Properties predicted by machine learning for possibly hypothetical materials (not simulated directly).

ML-r2SCAN+rVV10 gives ZrB₂ (0001) (P6/mmm)/CaSnF₆ (112̄0) (R3̄) a shortest distance across of 2.1 Å.